The ML-estimated formation enthalpy per atom of Co0.258Ni0.774Nb3S6 (room temperature) is -1.1 eV atom⁻¹.
The ML-estimated shear modulus of Ti6AlSbGe4 (room temperature) is 63 gigapascals.
The ML-estimated lattice constant of CdCoGe (P4/nmm) (room temperature) is 0.360 nm.
The ML-estimated band gap of O0.5S0.5 (room temperature) is 4.00 eV.
The ML-estimated formation enthalpy per atom of Zr5Al2Sn (room temperature) is -0.57 eV atom⁻¹.
The ML-estimated average volume per atom of TbP2Cu2 (room temperature) is 15.92 Å^3.
The ML-estimated band gap of Na2Si2Mg3S8 (room temperature) is 4.57 eV.
The ML-estimated elastic constant c12 of cubic Y2BeS4 (Fd-3m) (room temperature) is 59 GPa.